Estimates from a network trained on simulations.

As2Hf2O7 (Fd-3m); ML-r²SCAN; hole effective mass m_h*: 2.3 m0
C2/c Cu6Sn5(001) on R-3m Ba3Nb2O8(0001); ML-r2SCAN+rVV10 (remark: this method failed a lab check); work of separation: 0.7 J/m^2
CoSr5N3 (C2/m, no. 12), Vac_N×, under nitrogen-rich conditions; ML-GGA-PBEsol; E_form: 1.7 eV
Ag2AlGaSe4 (I-4), Si on Ga's site, in the growth that favours it most; ML-r2SCAN with HSE06 band edges (remark: further charges may be stable); formation energy for E_F in the middle of the band gap: 0.5 eV
Ga0.07Ge0.13Se0.8 glass; ML-r2SCAN+D3 (remark: a learned potential made the glass); predicted electronic band gap ignoring tail states: 1.6 eV
FeNiPd (Imm2, no. 44); ML-r2SCAN+rVV10, quasi-harmonic to first order; mean linear thermal expansion coefficient at 300 K from r2SCAN: 12 ppm/K
largely disordered CaGa on top of a-HfO2, with 7 O/nm² at the interface; ML-r²SCAN (remark: a learned potential made the glass; this method failed a lab check); gate electrode EWF: 3.5 eV
Bi2Sn2O7 (Fd-3m, no. 227), Vac_O×, under oxygen-rich conditions; ML-r2SCAN+rVV10; E_form: 3.6 eV
Nd2Si2O7 (P4_12_12, no. 92); ML-r²SCAN; r2SCAN high-frequency relative permittivity: 3.3
AgZn6Ga2 (Immm, no. 71), Vac_Zn×, under zinc-rich conditions; ML-r²SCAN; E_form: 0.1 eV
Zr0.38Ga0.27Ta0.25Pb0.1O1.89 glass; ML-r2SCAN with HSE06's shift (remark: a learned potential made the glass; this method failed a lab check); predicted optical gap E_opt from Tauc extrapolation: 4.6 eV
cobalt (0001)/yttrium orthoaluminate (100) stack; ML-r2SCAN+rVV10 with HSE06 band edges; n-type barrier height: 3.3 eV
bismuth oxychloride monolayer supported on gallium (010); ML-r2SCAN+rVV10; unrelaxed separation energy per unit area: 0.2 J/m^2
La5V12Ga14 (P-4m2); ML-r²SCAN; ΔE_f: -0.4 eV atom⁻¹
SrZn2WN4 (Pmn21); ML-r²SCAN (remark: without LO-TO splitting); highest Γ-point phonon frequency: 911 1/cm
orthorhombic magnesium tetraboride (101) with a monoclinic Bi2Se3O10 (11-1) overlayer, fit 2; ML-r2SCAN+rVV10 with HSE06 band edges; valence-band edge of the film above that of the substrate: -3.8 eV